Crystal & Functional & Remark & Predicted Tauc gap [eV] \\
\hline
amorphous Hf53Ta26Al11Nb10 oxide & ML-r²SCAN with HSE06's shift & a learned potential made the glass; this method failed a lab check & 4.57 \\
amorphous As17P71Te12 & ML-r²SCAN with HSE06's shift & a learned potential made the glass; this method failed a lab check & 0.93 \\
amorphous Se$_{0.4}$Sb$_{0.21}$Te$_{0.21}$Ge$_{0.18}$ & ML-r²SCAN with HSE06's shift & a learned potential made the glass; this method failed a lab check & 1.06 \\
amorphous Al43Zr42Zn15 oxynitride with 27% N & ML-r²SCAN with HSE06's shift & a learned potential made the glass; this method failed a lab check & 3.80 \\